# Approximate values from a learned model for materials that may not exist (not calculations)

With ML-r2SCAN+rVV10, we obtain for amorphous In70Ti18Se12 oxide (remark: a learned potential made the glass) a density of 6.1 g/cm³. Calculations on melt-quenched amorphous Nb₂O₅-Ta₂O₅-La₂O₃ (33 mol% Ta₂O₅ and 31 mol% La₂O₃, balance Nb₂O₅) with ML-r2SCAN+rVV10 (remark: a learned potential made the glass) yield a density of 6.2 g/cm³. Calculations on amorphous Te75Nb25 oxide with ML-r2SCAN+rVV10 (remark: a learned potential made the glass) yield a density of 5.3 g/cm³. With ML-r2SCAN+rVV10, we obtain for melt-quenched amorphous Se₅₃Si₁₆S₁₆As₁₅ (remark: a learned potential made the glass) a density of 3.5 g/cm³. Calculations on melt-quenched amorphous Si₀.₇₈Zn₀.₂₂O₀.₉₃N₀.₅₇ with ML-r2SCAN+rVV10 (remark: a learned potential made the glass) yield a density of 3.1 g/cm³. Calculations on melt-quenched amorphous Ta₀.₈₉Al₀.₁₁O₁.₅₁N₀.₅₉ with ML-r2SCAN+rVV10 (remark: a learned potential made the glass) yield a density of 8.0 g/cm³. Calculations on melt-quenched amorphous Ga₂O₃-WO₃-SiO₂ (34.2 mol% WO₃ and 28.8 mol% SiO₂, balance Ga₂O₃) with ML-r2SCAN+rVV10 (remark: a learned potential made the glass) yield a density of 4.6 g/cm³. With ML-r2SCAN+rVV10, we obtain for melt-quenched amorphous Ta₂O₅-Bi₂O₃ (34 mol% Bi₂O₃, balance Ta₂O₅) (remark: a learned potential made the glass) a density of 8.1 g/cm³. Calculations on melt-quenched amorphous Te₀.₇₅Ge₀.₁₆Zr₀.₀₉O₂ with ML-r2SCAN+rVV10 (remark: a learned potential made the glass) yield a density of 5.3 g/cm³. With ML-r2SCAN+rVV10, we obtain for melt-quenched amorphous Te₈₅Ga₁₅ (remark: a learned potential made the glass) a density of 5.6 g/cm³. Calculations on melt-quenched amorphous Te₇₁As₁₅Ge₁₄ with ML-r2SCAN+rVV10 (remark: a learned potential made the glass) yield a density of 5.4 g/cm³. With ML-r2SCAN+rVV10, we obtain for melt-quenched amorphous Te₄₆Sb₂₆Ge₁₉P₉ (remark: a learned potential made the glass) a density of 5.6 g/cm³. Calculations on melt-quenched amorphous ZnO-In₂O₃-Al₂O₃ (17.1 mol% In₂O₃ and 14.5 mol% Al₂O₃, balance ZnO) with ML-r2SCAN+rVV10 (remark: a learned potential made the glass) yield a density of 5.4 g/cm³. With ML-r2SCAN+rVV10, we obtain for amorphous Ge60Sb13Se20S7 (remark: a learned potential made the glass) a density of 5.0 g/cm³. With ML-r²SCAN, we obtain for amorphous Fe62Zr23Co15 (remark: a learned potential made the glass) a density of 7.5 g/cm³. With ML-r2SCAN+rVV10, we obtain for amorphous Si70Ca17Y13 oxynitride with 16% N (remark: a learned potential made the glass) a density of 3.0 g/cm³. With ML-r²SCAN, we obtain for amorphous Zr51Ni24Ti25 (remark: a learned potential made the glass) a density of 6.5 g/cm³. Calculations on a-Ni₆₉Ti₂₅B₆ with ML-r²SCAN (remark: a learned potential made the glass) yield a density of 7.6 g/cm³. With ML-r2SCAN+rVV10, we obtain for melt-quenched amorphous Al₂O₃-SnO₂-Ta₂O₅-WO₃ (27.1 mol% Al₂O₃, 20.8 mol% WO₃ and 11.8 mol% Ta₂O₅, balance SnO₂) (remark: a learned potential made the glass) a density of 5.8 g/cm³. With ML-r2SCAN+rVV10, we obtain for amorphous Ga81O19 oxynitride with 62% N (remark: a learned potential made the glass) a density of 5.3 g/cm³. With ML-r2SCAN+rVV10, we obtain for amorphous Sr31Al27Hf24Nb18 oxide (remark: a learned potential made the glass) a density of 5.4 g/cm³. Calculations on melt-quenched amorphous B₂O₃-TiO₂-Nb₂O₅ (44.7 mol% B₂O₃ and 6.8 mol% Nb₂O₅, balance TiO₂) with ML-r2SCAN+rVV10 (remark: a learned potential made the glass) yield a density of 2.9 g/cm³. Calculations on melt-quenched amorphous Nb₂O₅-doped SiO₂ (6.4 mol% Nb₂O₅) with ML-r2SCAN+rVV10 (remark: a learned potential made the glass) yield a density of 2.5 g/cm³. With ML-r2SCAN+rVV10, we obtain for amorphous Ge46Ba32Se22 (remark: a learned potential made the glass) a density of 5.1 g/cm³. With ML-r2SCAN+rVV10, we obtain for melt-quenched amorphous Te₆₄Ge₂₉Ag₇ (remark: a learned potential made the glass) a density of 5.8 g/cm³. With ML-r2SCAN+rVV10, we obtain for amorphous Zr46Sn13Te25Se16 (remark: a learned potential made the glass) a density of 6.2 g/cm³. With ML-r2SCAN+rVV10, we obtain for melt-quenched amorphous Al₂O₃-SiO₂-B₂O₃ (40.4 mol% Al₂O₃ and 6.6 mol% B₂O₃, balance SiO₂) (remark: a learned potential made the glass) a density of 2.6 g/cm³. With ML-r2SCAN+rVV10, we obtain for melt-quenched amorphous SnO₂-ZnO-TeO₂ (27 mol% ZnO and 12 mol% TeO₂, balance SnO₂) (remark: a learned potential made the glass) a density of 6.2 g/cm³. Calculations on melt-quenched amorphous TiO₂-ZnO-Ta₂O₅ (34.9 mol% ZnO and 2.6 mol% Ta₂O₅, balance TiO₂) with ML-r2SCAN+rVV10 (remark: a learned potential made the glass) yield a density of 4.7 g/cm³. With ML-r2SCAN+rVV10, we obtain for melt-quenched amorphous Bi₂O₃-doped TeO₂ (12.4 mol% Bi₂O₃) (remark: a learned potential made the glass) a density of 6.3 g/cm³. Calculations on melt-quenched amorphous La₂O₃-SiO₂-ZrO₂ (39.4 mol% SiO₂ and 19.7 mol% ZrO₂, balance La₂O₃) with ML-r2SCAN+rVV10 (remark: a learned potential made the glass) yield a density of 5.3 g/cm³. With ML-r2SCAN+rVV10, we obtain for melt-quenched amorphous Te₄₆Si₂₈Ge₂₆ (remark: a learned potential made the glass) a density of 4.7 g/cm³.